Machine-learning estimates, not calculations

Crystal, Symmetry, Case, Functional, Remark, Result
silicon, -, complex of Ag on the Si site and substitutional Au on the Si sublattice, estimated HSE06, shallow levels aren't counted, thermodynamic -1/-2 level above the valence band 1.05 eV
wurtzite AlN, -, La on Al's site next to O on N's site, surrogate HSE06, -, binding energy (Fermi level at the valence band's top) 0.15 eV
CaF2, Fm-3m, "+4 state of interstitial Zr, fluorite-type", ML-predicted r2SCAN, -, migration barrier 2.99 eV
diamond, -, complex of a Se_C substitution and a V_C vacancy, ML-estimated HSE06, -, binding energy (positive if they attract) (Se_C(+2) + v_C(-1) → Se_C–v_C(+1)) 7.69 eV